{"formula": "K5Bi4Te", "sg": "I4/m", "xc": "ML-r2SCAN meta-GGA", "resistivity at 300 K [μΩ cm]": 86}